Task: estimate the ML-r2SCAN with hybrid band edges result for a-Sr0.8Zr0.2O1.2/Si (remark: a learned potential made the glass; this method failed a lab check).
Answer: electron barrier 1.11 eV

Q: What does ML-r2SCAN with hybrid band edges give for a-Mg0.7Zr0.3O1.3/GaSb (remark: a learned potential made the glass; this method failed a lab check)?
A: The electron barrier is 2.19 eV.

Q: What does ML-r2SCAN with hybrid band edges give for a-YO0.33N0.78/4H-SiC (remark: a learned potential made the glass; this method failed a lab check)?
A: The electron barrier is -0.81 eV.

Task: estimate the ML-r2SCAN with hybrid band edges result for a-Y0.9Hf0.1O1.55/InGaAs2 (remark: a learned potential made the glass; this method failed a lab check).
Answer: electron barrier 2.60 eV

Task: estimate the ML-r2SCAN with hybrid band edges result for a-Si0.7Al0.3O0.74N0.74/GaN (remark: a learned potential made the glass; this method failed a lab check).
Answer: electron barrier 2.81 eV

Q: What does ML-r2SCAN with hybrid band edges give for a-Tm0.7La0.3O1.29N0.14/GaN (remark: a learned potential made the glass; this method failed a lab check; 4f levels left out)?
A: The electron barrier is 1.40 eV.

Task: estimate the ML-r2SCAN with hybrid band edges result for a-Ti0.9Tb0.1O1.95/Ga2AsP (remark: a learned potential made the glass; this method failed a lab check; 4f levels left out).
Answer: electron barrier 0.24 eV

Task: estimate the ML-r2SCAN with hybrid band edges result for amorphous Lu0.7Zr0.3O1.2N0.3 on InSb (remark: a learned potential made the glass; this method failed a lab check).
Answer: electron barrier 2.75 eV

Q: What does ML-r2SCAN with hybrid band edges give for a-Ti0.8Mg0.2O1.54N0.17/ML WS2 (remark: a learned potential made the glass; this method failed a lab check)?
A: The electron barrier is 0.40 eV.

Q: What does ML-r2SCAN with hybrid band edges give for a-Sc0.7Zr0.3ON0.43/Ge (remark: a learned potential made the glass; this method failed a lab check)?
A: The electron barrier is 1.85 eV.

Task: estimate the ML-r2SCAN with hybrid band edges result for a-Hf2Nd2O7/GaN (remark: a learned potential made the glass; this method failed a lab check; 4f levels left out).
Answer: electron barrier 1.72 eV

Task: estimate the ML-r2SCAN with hybrid band edges result for amorphous Al0.9Mg0.1O0.88N0.38 on 4H-SiC (remark: a learned potential made the glass; this method failed a lab check).
Answer: electron barrier 0.50 eV